Input parameters for BiK₃O₉Te₂ [#194]: ML-estimated lattice constant a = 6.3 Å

Input parameters for TcH₄PO₄ (#88): ML-estimated energy gap = 4.64 eV

Input parameters for Co2PO4OH (Pnma): ML-estimated energy gap = 4.31 eV

Input parameters for OI₂: ML-estimated polycrystalline Poisson's ratio = 0.22

Input parameters for ScZnPd₄: ML-estimated atomic volume = 15.4 Å³

Input parameters for PtB₆: ML-estimated Debye temperature = 727 K

Input parameters for Re₇Pt₃: ML-estimated Debye temperature = 524 K

Input parameters for Pr₄Mn₂P₅: ML-estimated total thermal conductivity = 1.58 W/(m K)

Input parameters for TiAl5: ML-estimated elastic constant C11 = 182 GPa

Input parameters for ZnFeAgSe₃: ML-estimated Debye temperature = 209 K

Input parameters for O₇Re₂Tm₂: ML-estimated energy gap = 1.23 eV

Input parameters for KBiF₄: ML-estimated enthalpy of formation ΔH_f = -2.58 eV atom⁻¹